Approximate values from a learned model for possibly hypothetical materials.

non-crystalline Al39S17Se35Te9 was studied in ML-r²SCAN (remark: a learned potential made the glass), where its static relative permittivity εr equals 9.8.